Estimated by a model fitted to DFT

- Sc2O2S(0001) (P63/mmc)/RhF3(0001) (R-3c) interface: ML-r2SCAN+rVV10 work of separation 1.51 J/m²
- P63/mmc Zr(0001) on Fd-3m SrPd2(111): ML-r2SCAN+rVV10 work of separation 2.52 J/m²
- Fm-3m YH2(111) on Cmcm ZrSi2(001): ML-r2SCAN+rVV10 work of separation 1.84 J/m²
- R-3m TlErS2(0001) on P63mc CdBr2(0001): ML-r2SCAN+rVV10 work of separation 0.18 J/m²
- LaZn5(11-21) (P6/mmm)/Ga2O3(10-11) (R-3c) interface: ML-r2SCAN+rVV10 (remark: this method failed a lab check: work of separation) work of separation 2.18 J/m²
- Sn(101) (I41/amd)/Rh(110) (Fm-3m) interface: ML-r2SCAN+rVV10 work of separation 3.91 J/m²
- W(111) (Pm-3n)/RbTbSe2(0001) (R-3m) interface: ML-r2SCAN+rVV10 (remark: this method failed a lab check: work of separation) work of separation 0.59 J/m²
- Pt(001) on VC(110) (rock salt structure): ML-r2SCAN+rVV10 (remark: this method has passed no lab check, and failed one on pairs that react) work of separation 4.73 J/m²
- Sr(111) on TiSi(110) (FeB structure): ML-r2SCAN+rVV10 (remark: this method has passed no lab check, and failed one on pairs that react) work of separation 1.68 J/m²
- Nb4N5(100) (I4/m)/W(110) (Im-3m) interface: ML-r2SCAN+rVV10 work of separation 3.53 J/m²
- TaNi2(110) (I4/mmm)/HfC(100) (Fm-3m) interface: ML-r2SCAN+rVV10 work of separation 3.2 J/m²
- Al(111) bonded to LiYF4(112) (scheelite structure): ML-r2SCAN+rVV10 (remark: this method failed a lab check: a work of adhesion's change between two substrates) work of separation 0.37 J/m²
- TiTc(100) (Pm-3m)/NbP(101) (I41md) interface: ML-r2SCAN+rVV10 work of separation 5.4 J/m²
- Cu(110) (Fm-3m)/Ti5Si3(0001) (P63/mcm) interface: ML-r2SCAN+rVV10 work of separation 3.66 J/m²
- HfO2(110) (Pca21)/AlGaAs2(100) (P-4m2) [zincblende (110)] interface: ML-r2SCAN+rVV10 work of separation 1.32 J/m²
- NiAl(110) bonded to AlN(10−10) (wurtzite structure): ML-r2SCAN+rVV10 (remark: this method failed its lab check) work of separation 2.27 J/m²
- Cu(110) (Fm-3m)/FeAl3Si2(001) (Pbcn) interface: ML-r2SCAN+rVV10 work of separation 3.46 J/m²
- NbAu2(10-10) (P6/mmm)/Ta(110) (Im-3m) interface: ML-r2SCAN+rVV10 work of separation 5.01 J/m²
- Pnma SrZrO3(001) on F-43m Li2AgSb(110): ML-r2SCAN+rVV10 work of separation 0.97 J/m²
- Pd3S(001) (Cmcm)/Cu3Au(100) (Pm-3m) interface: ML-r2SCAN+rVV10 work of separation 2.85 J/m²
- Pb(001) on RuB2(110) (ruthenium diboride structure): ML-r2SCAN+rVV10 (remark: this method has passed no lab check, and failed one on pairs that react) work of separation 1.6 J/m²
- I-42d AgGaS2(101) on F-43m CuI(100): ML-r2SCAN+rVV10 work of separation 0.45 J/m²
- AgMg(110) on YVO4(110) (zircon structure): ML-r2SCAN+rVV10 (remark: this method failed a lab check: a work of adhesion's change between two substrates) work of separation 0.84 J/m²
- MoO2(001) (P42/mnm)/ZrO2(001) (P42/nmc) interface: ML-r2SCAN+rVV10 (remark: this method failed a lab check: work of separation) work of separation 2.34 J/m²